Estimated by a model fitted to DFT

According to ML-predicted HSE06, C at a site normally held by Hf adjacent to the Mo_Hf substitutional defect in monoclinic HfO2 (P21/c) has a pair binding energy at total charge -4 of 0.68 eV.

At the ML-HSE06 level, the Sb_Ge-Cl_i complex in diamond-cubic Ge (Fd-3m) shows a binding energy (positive if they attract) (Sb_Ge(+1) + Cl_i(0) + e⁻ → Sb_Ge–Cl_i(0)) of 0.34 eV.

According to ML-estimated HSE06, interstitial F adjacent to one Ni atom in an interstitial position in diamond has a defect-pair binding energy for F_i(-1) + Ni_i(0) → F_i–Ni_i(-1) of 0.63 eV.

At the ML-HSE06 level, Cu on the Ga sublattice as a nearest neighbour of one Y atom in place of a host Ga atom in β-Ga2O3 shows an energy gain upon Cu_Ga(0) + Y_Ga(0) → Cu_Ga–Y_Ga(0) of 0.17 eV.

At the ML-predicted HSE06 level, Zn on Al's site next to Zn on La's site in rhombohedral LaAlO3 shows an energy gain upon Zn_Al(-1) + Zn_La(-1) → Zn_Al–Zn_La(-2) of 0.08 eV.

According to surrogate HSE06, a B_Mg substitution paired with Zr replacing a Mg atom in rock-salt MgO has a binding energy (attraction positive) for B_Mg(+1) + Zr_Mg(0) → B_Mg–Zr_Mg(+1) of 1.48 eV.

At the estimated HSE06 level, one Ta atom in place of a host In atom next to one Hf atom in place of a host In atom in bixbyite In2O3 (Ia-3) shows a binding energy of the pair in charge state +3 of -0.58 eV.

At the estimated HSE06 level, Ti on the Ge site beside Ga replacing a Ge atom in quartz-type GeO2 shows an energy gain upon Ga_Ge(-1) + Ti_Ge(0) → Ga_Ge–Ti_Ge(-1) of 0.01 eV.

At the surrogate HSE06 level, Fe on Al's site next to Y on Al's site in wurtzite AlN (P63mc) shows an energy released by the reaction Fe_Al(0) + Y_Al(0) → Fe_Al–Y_Al(0) of 0.09 eV.

According to estimated HSE06, the Ge_Zr-La_Zr complex in Hf0.5Zr0.5O2 in hafnia's polar orthorhombic form, with Hf and Zr in alternate (001) planes has a binding energy of the pair in charge state +1 of 0.55 eV.

According to estimated HSE06, Be in place of one W atom paired with Cl substituting for Se in bulk 2H-WSe2 has a binding energy (positive if they attract) (Fermi level at the valence band's top) of 1.01 eV.

At the ML-HSE06 level, a complex of Zr at a La site and an extra, interstitial Na atom in hexagonal La2O3 shows a binding energy (positive if they attract) (Fermi level at the conduction band's bottom) of 0.35 eV.